Neural-network predictions for possibly hypothetical materials

- hexagonal Sn$_{12}$Zn$_3$Pr$_2$La$_4$ [P$\bar{6}$m2]: ML-r2SCAN, quasi-harmonic to first order mean linear thermal expansion at 300 K by r2SCAN 14.7 10⁻⁶/K
- orthorhombic bismuth antimonide (BiSb) [Cmce]: ML-r2SCAN+rVV10 mean linear thermal expansion at 300 K 14.0 ppm/K
- hexagonal YGdB$_4$N$_4$ [P$\bar{6}$2m]: ML-r2SCAN, quasi-harmonic to first order mean linear thermal expansion at 300 K by r2SCAN 5.5 10⁻⁶/K
- tetragonal Ir$_{12}$ZrHf$_3$ [P4/mmm]: ML-r2SCAN, quasi-harmonic to first order mean linear thermal expansion at 300 K by r2SCAN 6.8 10⁻⁶/K
- orthorhombic disilicon dinitride oxide (Si$_2$ON$_2$) [Cmc2$_1$]: ML-r2SCAN mean linear thermal expansion at 300 K 1.6 ppm/K
- hexagonal Si$_2$ZrH$_3$ [P$\bar{6}$2m]: ML-r2SCAN, quasi-harmonic to first order mean linear thermal expansion at 300 K by r2SCAN 12.7 10⁻⁶/K
- Ba2Tl8Te7Se7 [Pca21]: ML-r2SCAN, quasi-harmonic to first order mean linear thermal expansion at 300 K by r2SCAN 19.9 10⁻⁶/K
- tetragonal Al$_5$NbTi$_2$ [P4/mmm]: ML-r2SCAN mean linear thermal expansion at 300 K 9.1 ppm/K